The following values are all machine-learning estimates of the named functional's results, rather than calculations or measurements. Some random noise has been added.

For the relaxed separation work (lower of the values for leaving the impurity on the film or on the substrate) of Pd(001) in contact with C-ended WC(0001) (tungsten carbide structure) across an interface containing an amount of O equivalent to 0.25 ML (remark: not checked against measurements), ML-r2SCAN yields 3.03 J/m².
If ML-HSE06 is used for the defect in silicon made by adding an extra Pt atom between lattice sites to the vacancy-centred Zn2V cluster, the resulting incremental binding energy (separate cluster and interstitial minus the combined complex, all neutral) is about 3.6 eV.
What does ML-r2SCAN give for the dopant segregation energy of the Ca5Ge3/Ge(001) heterointerface hosting the Al-on-Ge substitution (remark: an idealized interface)? -0.7 eV.
With ML-r2SCAN, the segregation energy (dopant energy at the best interface site minus that inside the semiconductor) for interstitial Mo placed at the amorphous Ga0.9Al0.1O1.5-on-Si(001) interface (remark: an idealized interface; a learned potential made the glass) is 0.3 eV.
System: a single W interstitial at the Si(111) face beneath a layer of Ti3Pt5 (relaxed from COD 1522192) (remark: an idealized interface); functional: ML-r2SCAN; segregation energy (final minus initial energy as the dopant leaves the semiconductor interior for the best interface site): -2.5 eV.
